Rough figures, taken from calculations and perturbed at random

Q: What does approximate HSE06 give for Se on Si's site next to Te on Si's site in diamond cubic Si (Fd-3m)?
A: The binding energy with pair and constituents neutral is 1.47 eV.

Task: estimate the approximate HSE06 result for the Sn_C substitutional defect with P on the C sublattice as its nearest neighbour in diamond.
Answer: binding energy (positive if they attract) (Fermi level at the valence band's top) -2.55 eV

Q: What does approximate HSE06 give for F on C's site next to Sc on Si's site in 4H-SiC (P63mc)?
A: The binding energy of the -1 complex is 1.87 eV.

Q: What does approximate HSE06 give for the first-neighbour pair formed by N substituting for As and the B_Ga substitutional defect in zinc-blende GaAs?
A: The stabilization energy of the pair in B_Ga(0) + N_As(0) → B_Ga–N_As(0) is -0.99 eV.